Estimated by a model fitted to DFT

Q: What does estimated r²SCAN+rVV10 give for C11b TaNi₂(112) on top of orthorhombic Si₂CN₄(100) (remark: this method failed a lab check: work of separation)?
A: The work of separation is 2.56 J/m².